Estimated by a model fitted to DFT

ML-predicted r2SCAN+rVV10 run on BiGaO3(001)/zinc hexafluorostannate (01-12) finished: work of separation (WoS) = 1.42 J/m²
ML-predicted r2SCAN+rVV10 run on interface between CuZn(110) and fluorite-type barium fluoride (110) (remark: this method failed a lab check: a work of adhesion's change between two substrates) finished: interfacial cleavage energy = 0.38 J/m²
ML-predicted r2SCAN+rVV10 run on SrNb4O6(001)/LiPd(0001) finished: work of separation (WoS) = 1.76 J/m²
ML-predicted r2SCAN+rVV10 run on copper disulfide (100)/palladium diarsenide (100) finished: work of separation (WoS) = 1.19 J/m²
ML-predicted r2SCAN+rVV10 run on Ni3Sn4(001)/silver subfluoride (01-11) finished: work of separation (WoS) = 1.52 J/m²
ML-predicted r2SCAN+rVV10 run on AuSn(10-10)/osmium(0001) finished: work of separation (WoS) = 2.86 J/m²
ML-predicted r2SCAN+rVV10 run on aluminum(111)/ruthenium diselenide (100) (remark: this method failed a lab check: work of separation) finished: work of separation (WoS) = 1.33 J/m²
ML-predicted r2SCAN+rVV10 run on trimolybdenum silicide (111)/Nb4O5(201) finished: work of separation (WoS) = 3 J/m²
ML-predicted r2SCAN+rVV10 run on V6Si5(110)/ScNi2(111) finished: work of separation (WoS) = 4.24 J/m²
ML-predicted r2SCAN+rVV10 run on LaRh(010)/actinium dihydride (110) finished: work of separation (WoS) = 1.4 J/m²
ML-predicted r2SCAN+rVV10 run on technetium(10-11)/β-Co(100) finished: work of separation (WoS) = 5.19 J/m²
ML-predicted r2SCAN+rVV10 run on Fm-3m Pt(110) on P63/mmc MoSe2(0001) (remark: this method failed a lab check: work of separation) finished: work of separation (WoS) = 1.61 J/m²
ML-predicted r2SCAN+rVV10 run on AlGaN2(110) [wurtzite (10-10)]/Ba4Ta2O9(0001) finished: work of separation (WoS) = 1.38 J/m²
ML-predicted r2SCAN+rVV10 run on interface between ruthenium aluminide (110) and fluorite-type cobalt disilicide (111) (remark: this method has passed no lab check, and failed one on pairs that react) finished: interfacial cleavage energy = 3.89 J/m²
ML-predicted r2SCAN+rVV10 run on magnesium oxide (100)/YNiSb(110) finished: work of separation (WoS) = 0.68 J/m²
ML-predicted r2SCAN+rVV10 run on ZrMo2(111)/ErMg(111) finished: work of separation (WoS) = 4.07 J/m²
ML-predicted r2SCAN+rVV10 run on P-3m1 Ni2In3(01-11) on Fm-3m ThP(100) finished: work of separation (WoS) = 1.5 J/m²
ML-predicted r2SCAN+rVV10 run on dihafnium silicide (001)/silver aluminum telluride (101) (remark: this method failed a lab check: work of separation) finished: work of separation (WoS) = 2.29 J/m²
ML-predicted r2SCAN+rVV10 run on Cmcm TaB(010) on Fm-3m HoTe(100) finished: work of separation (WoS) = 2.57 J/m²
ML-predicted r2SCAN+rVV10 run on hafnium(10-11)/hafnium disilicide (021) finished: work of separation (WoS) = 3.68 J/m²
ML-predicted r2SCAN+rVV10 run on Pnma NiSi(011) on Im-3m Li(100) finished: work of separation (WoS) = 2.48 J/m²
ML-predicted r2SCAN+rVV10 run on P42/mnm CoF2(100) on Pna21 BeSiN2(010) finished: work of separation (WoS) = 1.75 J/m²
ML-predicted r2SCAN+rVV10 run on monoclinic hafnium oxide (10-1)/Ba2ZnAs2(110) finished: work of separation (WoS) = 0.89 J/m²
ML-predicted r2SCAN+rVV10 run on Fm-3m NbC(100) on P42/m PdS(101) (remark: this method failed a lab check: work of separation) finished: work of separation (WoS) = 1.25 J/m²
ML-predicted r2SCAN+rVV10 run on P213 CoSi(100) on Pnma Ni2Si(001) finished: work of separation (WoS) = 3.57 J/m²
ML-predicted r2SCAN+rVV10 run on YRh2(100)/hafnium trisulfide (001) (remark: this method failed a lab check: work of separation) finished: work of separation (WoS) = 1.77 J/m²
ML-predicted r2SCAN+rVV10 run on indium bismuthide (001)/Ta3Al2C(100) finished: work of separation (WoS) = 2.15 J/m²
ML-predicted r2SCAN+rVV10 run on Al(001) on TaC(001) (rock salt structure) (remark: this method has passed no lab check, and failed one on pairs that react) finished: interfacial cleavage energy = 1.73 J/m²
ML-predicted r2SCAN+rVV10 run on Y2BiO2(001)/SrAgP(10-14) (remark: this method failed a lab check: work of separation) finished: work of separation (WoS) = 1.39 J/m²
ML-predicted r2SCAN+rVV10 run on Pm-3m Ti3InN(110) on Fm-3m GeTe(110) (remark: this method failed a lab check: work of separation) finished: work of separation (WoS) = 3.17 J/m²
ML-predicted r2SCAN+rVV10 run on pentavanadium trisilicide (110)/chromium(110) finished: work of separation (WoS) = 4.26 J/m²
ML-predicted r2SCAN+rVV10 run on Zr5Te4(110)/antimony trisulfide (101) (remark: this method failed a lab check: work of separation) finished: work of separation (WoS) = 0.88 J/m²